Estimates, from a fitted model

# ML-estimated highest phonon frequency [wavenumbers]; ML-estimated melting point [K]; ML-estimated formation enthalpy [eV/at.]; ML-estimated incompressibility [GPa]
TiY5: 179 1500 -0.06 45.6
WTaO4: 763 2100 -2.51 241
V0.75Mo0.25O2: 800 1700 -2.39 192
BiCl (bismuth monochloride): 180 580 -0.64 20.1
Pb0.4Si0.368O0.032In0.2Te: 477 840 -0.31 27.5
MnNi2B2P4: 736 1300 -0.44 143
Sr3YCrO6: 608 2400 -3.16 127
Mg0.5Cd0.5Se: 285 1500 -1.08 52
Na4Zn3F10: 515 1000 -2.82 61
MoNi2C2: 807 1600 0.00 264
Cs2MgO2: 519 1100 -1.96 37.9
Zr2Mg: 246 1400 -0.05 72
GdScAs (P4/nmm, tetragonal): 245 2100 -1.21 74
TeBr2O3: 809 460 -0.57 15.3
LaAgO3: 603 1600 -1.98 122
As2Cl: 324 530 -0.31 15.1
Cd2Sb6Te2S15: 361 820 -0.29 26.0
Cs4Si23: 488 1200 -0.08 77
KRb2Sm2ErS6: 278 1800 -2.11 44.4
Rb2BaCu2S4 (P42/mcm, tetragonal): 356 1100 -1.13 33.1
Cs2Si2Pd: 659 990 -0.28 21.6
CaFeSbO: 492 1500 -1.54 65
CBrF7 (P21/c, monoclinic): 1295 220 -1.25 8.2
IMn2NaO6: 785 1100 -1.56 61